Rough figures, taken from calculations and perturbed at random

## HfZrO4 (space group Pc), Mg occupying one Hf site with Ga at a site normally held by Hf as its nearest neighbour, an ordered alloy
approximate HSE06 results
remark: the host may rearrange around Ga_Hf–Mg_Hf(+2); the host may rearrange around Ga_Hf–Mg_Hf(+1)
+2/+1 ionization level above the VBM: -0.18 eV

## monoclinic HfO2, extra, interstitial lithium atom beside a hafnium vacancy
approximate HSE06 results
remark: the atom fills the vacancy
transition level above valence band (-1/-3): 1.61 eV